Predictions of a model fitted to DFT (not simulated directly):

| Formula | Symmetry | System | Method | Migration energy [eV] |
|---|---|---|---|---|
| CaF2 | Fm-3m | F migration by the vacancy mechanism, charge: -1, path: the easiest | ML-r²SCAN on a learned potential's paths | 0.38 |
| Sr4Te3Se | P-43m | interstitial Sr (Sr_i) diffusion, ion charge: 2, path: the easiest | ML-HSE06 on a learned potential's paths | 0.71 |
| Be7HgTe8 | Cm | Va_Be migration, ion charge: 1, path: the easiest | ML-r²SCAN on a learned potential's paths | 1.39 |
| PbSe2O6 | P21/c | Va_O migration, ion charge: 2, path: the easiest | ML-HSE06 on a learned potential's paths | 0.76 |
| Ba5Si8O21 | C2/c | Va_Ba migration, ion charge: 2, path: the easiest | ML-r²SCAN on a learned potential's paths | 1.40 |
| Ni2Na3O5 | P-1 | Va_Na migration, ion charge: 2, path: the easiest | ML-r²SCAN on a learned potential's paths | 0.60 |
| BeZn3S4 | I-42m | interstitial S (S_i) diffusion, path: the easiest | ML-HSE06 on a learned potential's paths | 0.40 |
| MnTa4C3 | P63/mmc | Va_Ta migration, path: the easiest | ML-r²SCAN on a learned potential's paths | 3.33 |
| ZrSi2 | I41/amd | Si migration by the vacancy mechanism, path: the easiest | ML-r²SCAN on a learned potential's paths | 0.30 |
| K2Po | Fm-3m | K migration by the vacancy mechanism, path: the easiest | ML-r²SCAN on a learned potential's paths | 0.36 |
| Y3GdGe3O12 | Fd-3m | Va_Y migration, ion charge: 3, path: the easiest | ML-r²SCAN on a learned potential's paths | 3.00 |
| Be2CdS3 | Fdd2 | Va_Be migration, ion charge: 2, path: the easiest | ML-r²SCAN+rVV10 on a learned potential's paths | 1.26 |